{"compound": "Al₀.₂₅Ga₀.₇₅As₀.₅P₀.₅/indium arsenide, coherently strained to (001)-oriented GaAs", "method": "ML-HSE06 + spin-orbit coupling", "remark": "this method failed a lab check", "hole barrier from the first layer into the second [eV]": -0.62}
{"compound": "In0.4375Al0.5625As/GaAs0.3125Sb0.6875 on GaAs(001)", "method": "ML-HSE06 + spin-orbit coupling", "remark": "this method failed a lab check", "hole barrier from the first layer into the second [eV]": -1.04}
{"compound": "silicon/ZnSeTe (Te content 31.25%), coherently strained to (001)-oriented Si₀.₂₅Ge₀.₇₅", "method": "ML-HSE06 + spin-orbit coupling", "remark": "this method failed a lab check", "hole barrier from the first layer into the second [eV]": 0.19}
{"compound": "InAsP (P content 75%)/In₀.₁₂₅Al₀.₈₇₅As₀.₂₅P₀.₇₅, coherently strained to (001)-oriented GaAs", "method": "ML-HSE06 + spin-orbit coupling", "remark": "this method failed a lab check", "hole barrier from the first layer into the second [eV]": 0.62}
{"compound": "AlGaSb (Al content 12.5%)/In₀.₁₂₅Al₀.₈₁₂₅Ga₀.₀₆₂₅N, coherently strained to (10−10)-oriented In₀.₃₁₂₅Al₀.₂₅Ga₀.₄₃₇₅N", "method": "ML-HSE06 + spin-orbit coupling", "remark": "this method failed a lab check", "hole barrier from the first layer into the second [eV]": 2.17}
{"compound": "Ge0.96875Sn0.03125/Si0.5Ge0.40625Sn0.09375 on Ge(001)", "method": "ML-HSE06 + spin-orbit coupling", "remark": "this method failed a lab check", "hole barrier from the first layer into the second [eV]": 0.32}
{"compound": "InAsP (P content 93.75%)/InAlSb (In content 25%), coherently strained to (001)-oriented InAs", "method": "ML-HSE06 + spin-orbit coupling", "remark": "this method failed a lab check", "hole barrier from the first layer into the second [eV]": -0.65}
{"compound": "ZnSTe (Te content 93.75%)/In₀.₂₅Ga₀.₇₅As₀.₇₅Sb₀.₂₅, coherently strained to (001)-oriented GaAs", "method": "ML-HSE06 + spin-orbit coupling", "remark": "this method failed a lab check", "hole barrier from the first layer into the second [eV]": -0.20}
{"compound": "CdSSe (Se content 31.25%)/ZnSeTe (Te content 50%), coherently strained to (001)-oriented InP", "method": "ML-HSE06 + spin-orbit coupling", "remark": "this method failed a lab check", "hole barrier from the first layer into the second [eV]": -0.85}
{"compound": "In₀.₅₆₂₅Al₀.₄₃₇₅As₀.₅Sb₀.₅/In₀.₉₃₇₅Ga₀.₀₆₂₅P₀.₃₁₂₅Sb₀.₆₈₇₅, coherently strained to (110)-oriented AlAs₀.₂₅Sb₀.₇₅", "method": "ML-HSE06 + spin-orbit coupling", "remark": "this method failed a lab check", "hole barrier from the first layer into the second [eV]": -0.44}
{"compound": "gallium arsenide/Si₀.₆₈₇₅Ge₀.₁₈₇₅Sn₀.₁₂₅, coherently strained to (110)-oriented Ge", "method": "ML-HSE06 + spin-orbit coupling", "remark": "this method failed a lab check", "hole barrier from the first layer into the second [eV]": -0.23}
{"compound": "Al0.1875Ga0.8125As0.6875P0.3125/GaAs0.8125Sb0.1875 on GaP(001)", "method": "ML-HSE06 + spin-orbit coupling", "remark": "this method failed a lab check", "hole barrier from the first layer into the second [eV]": -0.63}
{"compound": "AlGaSb (Al content 6.25%)/In₀.₀₆₂₅Al₀.₉₃₇₅As₀.₃₁₂₅Sb₀.₆₈₇₅, coherently strained to (001)-oriented InP", "method": "ML-HSE06 + spin-orbit coupling", "remark": "this method failed a lab check", "hole barrier from the first layer into the second [eV]": 0.64}
{"compound": "In0.4375Al0.0625Ga0.5As/GaAs0.625Sb0.375 on InP(001)", "method": "ML-HSE06 + spin-orbit coupling", "remark": "this method failed a lab check", "hole barrier from the first layer into the second [eV]": -0.37}
{"compound": "CdSSe (Se content 81.25%)/cadmium selenide, coherently strained to (110)-oriented GaSb", "method": "ML-HSE06 + spin-orbit coupling", "remark": "this method failed a lab check", "hole barrier from the first layer into the second [eV]": -0.07}
{"compound": "GeSn (Sn content 3.125%)/InAlAs (In content 18.75%), coherently strained to (110)-oriented Ge₀.₉₀₆₂₅Sn₀.₀₉₃₇₅", "method": "ML-HSE06 + spin-orbit coupling", "remark": "this method failed a lab check", "hole barrier from the first layer into the second [eV]": 1.11}
{"compound": "MgZnO (Mg content 25%)/InAlN (In content 25%), coherently strained to (0001)-oriented MgO", "method": "ML-HSE06 + spin-orbit coupling", "remark": "this method failed a lab check", "hole barrier from the first layer into the second [eV]": 0.03}
{"compound": "InGaAs (In content 87.5%)/In₀.₃₇₅Al₀.₆₂₅As₀.₁₂₅P₀.₈₇₅, coherently strained to (001)-oriented InP", "method": "ML-HSE06 + spin-orbit coupling", "remark": "this method failed a lab check", "hole barrier from the first layer into the second [eV]": 0.60}
{"compound": "Hg0.0625Mg0.9375S/ZnSe on Si(001)", "method": "ML-HSE06 + spin-orbit coupling", "remark": "this method failed a lab check", "hole barrier from the first layer into the second [eV]": -1.38}
{"compound": "In₀.₅Al₀.₁₈₇₅Ga₀.₃₁₂₅As/AlPSb (Sb content 12.5%), coherently strained to (001)-oriented InP", "method": "ML-HSE06 + spin-orbit coupling", "remark": "this method failed a lab check", "hole barrier from the first layer into the second [eV]": 0.21}
{"compound": "indium arsenide/SiGe (Ge content 25%), coherently strained to (001)-oriented InP", "method": "ML-HSE06 + spin-orbit coupling", "remark": "this method failed a lab check", "hole barrier from the first layer into the second [eV]": -0.02}
{"compound": "InAlAs (In content 87.5%)/In₀.₅Al₀.₅As₀.₉₃₇₅Sb₀.₀₆₂₅, coherently strained to (001)-oriented GaP", "method": "ML-HSE06 + spin-orbit coupling", "remark": "this method failed a lab check", "hole barrier from the first layer into the second [eV]": 0.20}
{"compound": "In₀.₁₈₇₅Al₀.₈₁₂₅As₀.₆₈₇₅P₀.₃₁₂₅/AlAsP (P content 43.75%), coherently strained to (001)-oriented Si", "method": "ML-HSE06 + spin-orbit coupling", "remark": "this method failed a lab check", "hole barrier from the first layer into the second [eV]": 0.28}
{"compound": "Al₀.₁₈₇₅Ga₀.₈₁₂₅As₀.₂₅Sb₀.₇₅/GaAsSb (Sb content 75%), coherently strained to (001)-oriented GaSb", "method": "ML-HSE06 + spin-orbit coupling", "remark": "this method failed a lab check", "hole barrier from the first layer into the second [eV]": -0.09}